BiSbO2S (P-1) by ML-r2SCAN → hole effective mass m_h* 1.6 m_e
Pt3Fe in contact with a-Al2O3 by ML-r2SCAN (remark: a learned potential made the glass) → unrelaxed W_ad 1.4 J m-2